Task: estimate the ML-DFT-r2SCAN result for La₈RhPt₅ in I-4.
Answer: direction-averaged coefficient of linear thermal expansion (CLTE) at 300 K 11.2 10⁻⁶/K

Task: estimate the ML-r2SCAN, quasi-harmonic to first order result for Sc₅Ir₄Ge₁₀ in P4/mbm.
Answer: r2SCAN-calculated average linear thermal expansivity at T = 300 K 10.2 10⁻⁶/K

Task: estimate the ML-DFT-r2SCAN result for Ta₇Fe₆B₈ in C2.
Answer: direction-averaged coefficient of linear thermal expansion (CLTE) at 300 K 5.7 10⁻⁶/K

Task: estimate the ML-DFT-r2SCAN result for Cu2HgGe3S4O2 in Fmm2.
Answer: direction-averaged coefficient of linear thermal expansion (CLTE) at 300 K 11.0 10⁻⁶/K

Q: What does ML-r2SCAN+rVV10 give for SnV₄S₈ in R3m?
A: The direction-averaged coefficient of linear thermal expansion (CLTE) at 300 K is 10.2 10⁻⁶/K.

Task: estimate the ML-r2SCAN, quasi-harmonic to first order result for La₅Th₄N₈ in Fmm2.
Answer: r2SCAN-calculated average linear thermal expansivity at T = 300 K 7.7 10⁻⁶/K

Q: What does ML-r2SCAN, quasi-harmonic to first order give for Mg₈In₂Sn in C2/m?
A: The r2SCAN-calculated average linear thermal expansivity at T = 300 K is 20.9 10⁻⁶/K.

Task: estimate the ML-DFT-r2SCAN result for Ca2Ni3O5 in Cmmm.
Answer: direction-averaged coefficient of linear thermal expansion (CLTE) at 300 K 11.4 10⁻⁶/K